A machine-learned model estimated all of the following values to approximate the stated functional; they are not calculations or measurements. Some random noise has been added.

For a Ru interstitial defect neighboring Bi on a lattice site in C (Fd$\bar{3}$m, No. 227), we find the ML-estimated hybrid DFT (HSE06) binding energy (positive if they attract) (between neutral defects) to be 0.40 eV.
For NiP₃ on Si(110) with a single C atom replacing Si at the interface (remark: an idealized interface), the ML-estimated DFT (r2SCAN) segregation energy per dopant atom is 0.1 eV.
Density functional theory with ML-estimated hybrid DFT (HSE06) puts the total association energy (energy released when the vacancy and all dopants come together, all species neutral) for a vacancy whose nearest neighbours include one Bi and three S in diamond cubic Si at 10.1 eV.
Density functional theory with ML-estimated hybrid DFT (HSE06) puts the defect-defect binding energy for C on the S sublattice and a vacant W site side by side in 1L-WS₂ (remark: all defects neutral) at about 1.4 eV.
For the Sb(0001)/TiSi(210) stack with 8.2 atoms/nm² of B between the layers (remark: not checked against measurements), the ML-estimated DFT (r2SCAN) relaxed separation work (lower of the values for leaving the impurity on the film or on the substrate) is 0.78 J/m2.
Evaluating the relaxed work of adhesion for polar orthorhombic hafnia-type ZrO₂(210) coated with Hf(0001), with 1.25 ML of N at the boundary (remark: not checked against measurements) with ML-estimated DFT (r2SCAN) gives about 1.7 J/m2.
In the ML-estimated r²SCAN+rVV10 description of the Pd(001)/MoC(101̄0) junction incorporating N at an areal density of 10.9 nm^-2 (remark: this method has passed no lab check, and failed one on pairs that react), the relaxed work of adhesion is 2.4 J/m2.
This section concerns ruthenium at a substitutional site next to rhenium at a substitutional site in diamond-cubic germanium, whose binding energy E_b (energy released on pairing) for neutral pair from neutral constituents in ML-estimated hybrid DFT (HSE06) is 1.1 eV.
With exchange and correlation described by ML-estimated DFT (r2SCAN), the interface segregation energy for NiGe on Ge(111) with the H interstitial at the interface (remark: an idealized interface) is -0.8 eV.
The value we adopt for the ML-estimated DFT (r2SCAN) minimum segregation energy (interface minus semiconductor interior, at the most favourable site) of Bi at a site normally held by Si in the interfacial region of Hf₀.₅Zr₀.₅O₁.₄₅N₀.₃₆/Si(001) (remark: an idealized interface; a learned potential made the glass) is -1.15 eV.
Checked the ML-estimated hybrid DFT (HSE06) complex binding energy for neutral defects (positive = bound) for a complex of aluminum on the lanthanum site and silicon on the lanthanum site (Al(La)–Si(La)) in hexagonal La2O3 and got 0.6 eV.
With ML-estimated r²SCAN+rVV10, the interfacial work of separation for WB(112) coated with Ag(111), with O at an areal density of 6.9 nm^-2 at the boundary (remark: this method has passed no lab check, and failed one on pairs that react) is 0.9 J/m2.
